| compound | functional | interfacial energy σ [J m⁻²] |
|---|---|---|
| CuSe2 on In2AsP(001) | ML-r2SCAN | 0.1 |
| ReSi/AlGaN2(0001) | ML-r2SCAN | 1.5 |
| NiSb on Ge(111) | ML-r2SCAN | 0.6 |
| Sb on In2AsP(001) | ML-r2SCAN | 0.5 |
| Nb3Ga on diamond(001) | ML-r2SCAN | 3.5 |
| YSe/InAlP2(001) | ML-r2SCAN | -0.2 |
| ScRh/AlP(110) | ML-r2SCAN | 0.6 |
| Ru2B3 on ZnO(0001) | ML-r2SCAN | 0.3 |
| Rh2Sb/Si(001) | ML-r2SCAN | -0.8 |
| TaV2 on InP(110) | ML-r2SCAN | -0.2 |
| NiSi2/CdSe(0001) | ML-r2SCAN | 0.9 |
| VB/In2AsP(001) | ML-r2SCAN | 1.8 |
| TiSb/Si(001), with interfacial Ag | ML-r2SCAN | 0.8 |
| Ti2In5 on InGaAs2(001) | ML-r2SCAN | 0.6 |
| AuGa2/In2AsP(001) | ML-r2SCAN | 0.5 |
| Bi/CdS(10-10) | ML-r2SCAN | 0.6 |
| La3S4 on 6H-SiC(0001) | ML-r2SCAN | 2.1 |
| VPd3 on BP(110) | ML-r2SCAN | 1.2 |
| Ni3B/GaN(000-1) | ML-r2SCAN | 2.0 |
| LaSi/ZnTe(001) | ML-r2SCAN | -0.8 |
| ZrZn2/InGaP2(001) | ML-r2SCAN | -0.2 |
| Ca5Si3/AlGaN2(10-10) | ML-r2SCAN | 0.7 |
| YZn/AlGaN2(0001) | ML-r2SCAN | 0.0 |
| CuSe2/Ge(111) | ML-r2SCAN | 0.1 |
| TaC/diamond(001) | ML-r2SCAN | 4.8 |
| MoN/Ge(001) | ML-r2SCAN | -2.1 |
| ScB12 on α-Ga2O3(0001) | ML-r2SCAN | -1.6 |
| Tb/ZnO(0001) | ML-r2SCAN | -7.1 |
| IrO2 on CdSe(000-1) | ML-r2SCAN | 0.0 |
| PtAl2/Ga2AsSb(110) | ML-r2SCAN | 0.8 |
| InBi on AlAs(110) | ML-r2SCAN | 0.7 |
| HfGa3/ZnO(0001) | ML-r2SCAN | -2.3 |